Surrogate-model predictions for possibly hypothetical materials (not first-principles results).

At the ML-r²SCAN+rVV10 with HSE06 band edges level, a CoSi$_2$(111) contact to 1L SnSe (remark: this method failed a lab check) shows an electron barrier of 1.02 eV. At the ML-r²SCAN+rVV10 with HSE06 band edges level, a Cu(100) contact to 1L MoSe$_2$ (remark: this method failed a lab check) shows an electron barrier of 0.67 eV. According to ML-r²SCAN+rVV10 with HSE06 band edges, monolayer MoSi2N4 on Td-WTe2 (remark: this method failed a lab check) has an electron barrier of 0.95 eV. At the ML-r²SCAN+rVV10 with HSE06 band edges level, monolayer ZrNCl on Ru(10-10) (remark: this method failed a lab check) shows an electron barrier of 0.09 eV.